Estimated by a model fitted to DFT

formula; symmetry; system; functional; result
monoclinic HfO2; P21/c; nearest-neighbor pair of substitutional Si on the Hf sublattice and substitutional Na on the Hf sublattice; ML-estimated HSE06; binding energy of the -1 complex 1.46 eV
wurtzite GaN; -; tellurium on the nitrogen site beside substitutional lithium on the gallium sublattice; estimated HSE06; binding energy (positive if they attract) (Li_Ga(-2) + Te_N(+1) → Li_Ga–Te_N(-1)) 2.06 eV
beta-Ga2O3; C2/m; phosphorus atom occupying a gallium site paired with tellurium in place of one oxygen atom; ML-predicted HSE06; neutral binding energy 0.75 eV
α-quartz SiO2; -; single Si vacancy directly beside the C_i defect; ML-estimated HSE06; binding energy associated with v_Si(0) + C_i(+1) → v_Si–C_i(+1) 6.07 eV